Rough figures, taken from calculations and perturbed at random

1. wurtzite GaN (P6_3mc, no. 186), As_N–Fe_Ga: approximate hybrid DFT (HSE06) association energy for neutral pair from neutral constituents (energy cost of separating the pair) 0.55 eV
2. sapphire (Al2O3), Si_Al–Ti_Al: approximate hybrid DFT (HSE06) association energy for (Si_Al–Ti_Al)[2−] formed from Si_Al[1−] + Ti_Al[1−] (energy cost of separating the pair) 0.24 eV
3. low quartz (SiO2), Sn_Si–Na_i: approximate hybrid DFT (HSE06) (remark: the host may rearrange around Sn_Si–Na_i(-1); the host may rearrange around Na_i(-1)) association energy for Fermi energy at the conduction band edge (energy cost of separating the pair) 2.59 eV
4. monoclinic HfO2 (P2_1/c, no. 14), Mg_Hf–Si_Hf: approximate hybrid DFT (HSE06) (remark: the host may rearrange around Mg_Hf–Si_Hf(0)) association energy for neutral pair from neutral constituents (energy cost of separating the pair) 1.11 eV
5. diamond cubic Si, Zn_Si–V_Si: approximate hybrid DFT (HSE06) association energy for neutral pair from neutral constituents (energy cost of separating the pair) 2.69 eV